Neural-network predictions for materials that may not exist.

When Ca2ThS4 (calcium thorium sulfide) in Pnma, No. 62 is calculated with ML-r2SCAN, the isotopically pure average lattice thermal conductivity at 300 K (r2SCAN, BTE) is 3.1 W/mK.

When Ba5V3Mo2O14 in Cc (at 300 K) is calculated with ML-r2SCAN+U, the monoisotopic lattice thermal conductivity is 3.1 W/mK.

We ran ML-r2SCAN on Ag2ZnBi2S5 (silver zinc bismuth sulfide) in C2221, No. 20 (temperature: 300) and found that its isotopically pure average lattice thermal conductivity at 300 K (r2SCAN, BTE) is 0.5 W/mK.

When WSi2As4 in P-6m2 (at 300 K) is calculated with ML-r2SCAN, the monoisotopic lattice thermal conductivity is 52 W/mK.

When La2BaO4 (lanthanum barium oxide) in P-3m1, No. 164 (temperature: 300) is calculated with ML-r2SCAN, the isotopically pure average lattice thermal conductivity at 300 K (r2SCAN, BTE) is 3.1 W/mK.

When ZnZrNi2Sb2 (zinc zirconium nickel antimonide) in I-42d, No. 122 (at a temperature of 300 K) is calculated with ML-r2SCAN, the monoisotopic lattice thermal conductivity is 7 W/mK.

When V6NbPa2B9O36 in P1, No. 1 is calculated with ML-r2SCAN, the isotopically pure average lattice thermal conductivity at 300 K (r2SCAN, BTE) is 2.8 W/mK.

We ran ML-r2SCAN+rVV10 on Cd2HgSeTe2 in P-1, No. 2 (at a temperature of 300 K) and found that its monoisotopic lattice thermal conductivity is 0.6 W/mK.